Compound	Space group	Method	Remark	Result
B$_{0.7}$Mg$_{0.3}$O$_{1.35}$ on a 1L WS$_{2}$ substrate	-	ML-r2SCAN with hybrid band edges	a learned potential made the glass; this method failed a lab check	conduction band discontinuity (barrier for electrons) 2.94 eV
SrCaTe$_{2}$	R$\bar{3}$m, #166	ML-r2SCAN+rVV10	-	effective mass of holes 0.60 mₑ
Ta2Si2MoO8	P2/c	ML-r2SCAN+U and PBEsol+U	-	ε(0) 10.9
BaHf$_{2}$AgTeSO$_{12}$ (110) surface	C2/m, #12	ML-r2SCAN+rVV10	-	surface energy 0.83 J/m^2